# Values estimated by a neural network for materials that may not exist (not first-principles results)

Crystal	Symmetry	System	Method	Result
NdSr2Al2Pt2	Immm, #71	-	ML-DFT-r2SCAN	stiffness coefficient c13 40 GPa
YPO4	I-4, #82	(100) face, from the bulk band edges	ML-DFT-r2SCAN	electron affinity χ 1.77 eV
tavorite-type LiAl(PO4)F	-	-	ML-DFT-HSE06	predicted lowest direct bandgap 8.33 eV
CeAu2Ge2	C2/m, #12	-	ML-DFT-r2SCAN	interconnect figure of merit ρλ 26.4 ×10⁻¹⁶ Ω m²